Machine-learning estimates, not calculations

hexagonal ScB<sub>2</sub>(11-20) on top of hexagonal Mg(0001) by ML-r²SCAN+rVV10 => ideal work of separation 2.29 J m⁻²
hexagonal YbSi<sub>2</sub>(10-11) on top of monoclinic MoO<sub>2</sub>(10-1) by ML-r²SCAN+rVV10 => ideal work of separation 1.7 J m⁻²
cubic K<sub>3</sub>OI(100) on top of cubic InAs(100) by ML-r²SCAN+rVV10 => ideal work of separation 1.14 J m⁻²
cubic Ni(100) on top of tetragonal Nb<sub>3</sub>B<sub>2</sub>(111) by ML-r²SCAN+rVV10 => ideal work of separation 4.71 J m⁻²